These calculated values have been blurred a little, so none is exact

Formula & Symmetry & System & Method & Reaction energy gain for Ga_Zn(+1) + Sn_Ga(+1) → Ga_Zn–Sn_Ga(+2) [eV] \\
\hline
InGaZnO4 & P2/m & Sn-on-Ga substitution paired with the Ga-on-Zn substitution at nearest-neighbour distance, an ordered alloy & approximate HSE06 & -0.45 \\